O5Sc2Sr2 (C2/m, monoclinic) was studied in ML-r2SCAN, where its highest polar longitudinal frequency equals 730 cm-1.
Within ML-r2SCAN, Ba3Sr3Al2In2N8 (Pnna) is found to have a highest polar longitudinal frequency of 707 cm-1.
Within ML-r2SCAN+rVV10 and HSE06, Rb2CaO2Cl4 (C2/m) is found to have a highest polar longitudinal frequency of 1139 cm-1.
NaAlF4 (P212121) was studied in ML-r2SCAN+rVV10 and r2SCAN, where its highest polar longitudinal frequency equals 773 cm-1.
Within ML-r2SCAN, AgSrP3 (C2/m) is found to have a highest polar longitudinal frequency of 449 cm-1.
CaF6LiNi (P-31c, trigonal) was studied in ML-r2SCAN+U and PBEsol+U, where its highest polar longitudinal frequency equals 584 cm-1.
Within ML-r2SCAN and HSE06, SrWTeO6 (P-31c) is found to have a highest polar longitudinal frequency of 757 cm-1.
Within ML-r2SCAN, BiO5VZn (Pm, monoclinic) is found to have a highest polar longitudinal frequency of 956 cm-1.
BaSrZn2F8 (I-4) was studied in ML-r2SCAN, where its highest polar longitudinal frequency equals 503 cm-1.
Cl49Fe2FrK14Pu7 (P-3m1, trigonal) was studied in ML-r2SCAN+rVV10 and HSE06, where its highest polar longitudinal frequency equals 321 cm-1.
Ba5O15P4 (P-3m1, trigonal) was studied in ML-r2SCAN, where its highest polar longitudinal frequency equals 1199 cm-1.
Within ML-r2SCAN and r2SCAN+rVV10, GdNaSe2 (R-3m, rhombohedral) is found to have a highest polar longitudinal frequency of 220 cm-1.
Within ML-r2SCAN and r2SCAN+rVV10, Sc2Te3 (P21/m, monoclinic) is found to have a highest polar longitudinal frequency of 277 cm-1.
Within ML-r2SCAN+rVV10 and r2SCAN, C4H8Re2GeO2 (C2/c, monoclinic) is found to have a highest polar longitudinal frequency of 3075 cm-1.
Ba2N7I (P21/m) was studied in ML-r2SCAN+rVV10 and r2SCAN, where its highest polar longitudinal frequency equals 2142 cm-1.
Within ML-r2SCAN, Ca3O14P2Pb3Te (P321, trigonal) is found to have a highest polar longitudinal frequency of 1110 cm-1.